Machine-learning estimates, not calculations

[surrogate r2SCAN] SiC (F-43m), Nb_int with charge +4, 3C: long-range migration barrier = 2.73 eV